According to ML-r2SCAN+rVV10, amorphous Ta-doped SiO2 (22 cation % Ta) (remark: a learned potential made the glass) has a density ρ of 3.4 g/cm³. At the ML-r2SCAN+U level, CsCo(HCO2)3 (space group P6322) (remark: without LO-TO splitting) shows a highest Γ-point phonon frequency of 2954 1/cm. According to ML-r2SCAN+rVV10 with HSE06 band edges, the 1L-antimonene/nickel disilicide (110) interface (remark: this method failed a lab check) has a Schottky barrier height for electrons of 0.8 eV. At the ML-r2SCAN meta-GGA level, a Cu2Ge2O5(0 0 1) slab (space group Pnma) (from the bulk band edges) shows an ionisation energy of 5.3 eV. According to ML-r2SCAN meta-GGA, Zn6In2Ba3 (space group C2/m) has a rigidity modulus of 13 GPa. At the ML-r2SCAN+rVV10 with HSE06 band edges level, lead sesquioxide (10-2) (P2_1/c) on top of zirconium triselenide (001) (P2_1/m) shows a valence-band offset (Pb2O3 minus ZrSe3) of -0.6 eV. At the ML-r2SCAN+rVV10 level, Nb4AlC3(0001) (P6_3/mmc)/copper(110) (Fm-3m) (remark: this method failed a lab check) shows a work of separation of 3.9 J/m². At the ML-r2SCAN, quasi-harmonic to first order level, Al2Ag2Mg (space group C2/m) shows a mean linear thermal expansion coefficient at 300 K from r2SCAN of 18 10⁻⁶/K. At the ML-r2SCAN meta-GGA level, Y3Si5/AlGaAs2(110) shows an interfacial energy of 0.0 J/m². According to ML-r2SCAN+rVV10, amorphous Si12Se61S18Te9 (remark: a learned potential made the glass) has an E_form of -0.1 eV/atom. At the ML-r2SCAN+rVV10 level, Pa2RbCsPo6 (space group Fm-3m) shows a bulk modulus B of 33 GPa. According to ML-r2SCAN meta-GGA, the interchange of one Sn atom and one Sr atom in Sn3Sr (space group R-3m) (charge: 0) has a site-exchange energy for two neighboring atoms of 1.4 eV. According to ML-r2SCAN meta-GGA, amorphous cobalt-silicon-nitrogen-hydrogen (16 at.% Co, 52 at.% Si, 25 at.% N and 7 at.% H, 2.811 g/cc) (remark: a learned potential made the glass) has a total dielectric constant (electronic + ionic) of 15. According to ML-HSE06 + SOC, the interface of Hg0.375Cd0.625Te with CdS0.125Se0.25Te0.625 (substrate: Cd0.5625Mg0.4375Te(001)) (remark: this method failed a lab check) has a valence-band offset (Hg0.375Cd0.625Te minus CdS0.125Se0.25Te0.625) of 0.3 eV. According to ML-r2SCAN+rVV10, amorphous silicon-antimony-tellurium-selenium (29 at.% Si, 31 at.% Sb, 25 at.% Te and 15 at.% Se) (remark: a learned potential made the glass) has an E_form of 0.0 eV/atom. At the ML-r2SCAN meta-GGA level, largely disordered RhRu in contact with hafnium oxide (remark: a learned potential made the glass) shows an unrelaxed Wad of 1.7 J/m². According to ML-HSE06 + SOC, the interface of Hg0.1875Cd0.8125Se with Hg0.3125Zn0.6875Se0.1875Te0.8125 (substrate: GaSb(001)) (remark: this method failed a lab check) has a conduction-band offset (Hg0.3125Zn0.6875Se0.1875Te0.8125 minus Hg0.1875Cd0.8125Se) of 0.7 eV. At the ML-HSE06 on a learned potential's paths level, Tl migration by the vacancy mechanism in Na2Al5Tl3S10 (space group R32) (charge: 1, path: the easiest) shows a migration barrier of 0.6 eV. According to an ML model of a dielectric-dependent hybrid + SOC, the interface of YGaO3 with sodium antimonate (substrate: LaSc0.25In0.75O3(001)) (remark: this method failed a lab check) has a conduction-band offset (NaSbO3 minus YGaO3) of -3.1 eV. According to ML-r2SCAN with HSE06 band edges, TaNi2/silicon(111), with interfacial Zr (remark: this method failed a lab check) has a Schottky barrier height for electrons of 0.4 eV. According to ML-r2SCAN+rVV10, strontium titanate (100) (Pm-3m)/Sc5Si3(10-10) (P6_3/mcm) (remark: this method failed a lab check) has a work of separation of 2.9 J/m². According to ML-r2SCAN meta-GGA, Tl3Sc in contact with hafnium oxide (remark: a learned potential made the glass) has an unrelaxed Wad of 1.7 J/m². At the ML-r2SCAN+rVV10 level, SrP6N12H4 (space group Cmce) shows an electron effective mass m* of 0.7 m_e. At the ML-HSE06 on a learned potential's paths level, Se migration by the interstitial mechanism in Sr2HfSe4 (space group Pbam) (path: the easiest) shows a migration barrier of 0.4 eV.